Compound  Symmetry  Case  Theory  Remark  Result
Tc2Mo4Se5S7  Pmmm, #47  -  ML-r2SCAN+rVV10  without LO-TO splitting  highest zone-center phonon 459 cm⁻¹
PtBi2 deposited on GaN(10-10)  -  -  ML-r2SCAN with HSE06 band edges  this method failed a lab check  electron barrier 1.3 eV
gallium monoarsenide (GaAs)  P6_3mc, #186  nitrogen replacing arsenic (NAs), at the allowed chemical potentials that minimize its formation energy  ML-r2SCAN with HSE06 band edges  further charges may be stable  formation energy with Fermi level in mid gap 1.6 eV
C3H8NO5P  P-1, #2  -  ML-DFT (r2SCAN)  -  hole mass 16 m_e
Ca9Mg3Zn3CdSe16  P-42c  -  ML-hybrid DFT (HSE06)  -  predicted band gap 2.7 eV
Gd4O4Se3  Amm2, #38  temp. 300 K  ML-r2SCAN+U  -  isotopically pure lattice thermal conductivity 5 W/(m K)
Zr2Ti3Al10Ni  I4/mmm, #139  -  ML-DFT (r2SCAN)  -  predicted band gap 0.0 eV
amorphous Ge31Si7Se62  -  -  ML-r2SCAN+D3  a learned potential made the glass  formation energy -0.2 eV/atom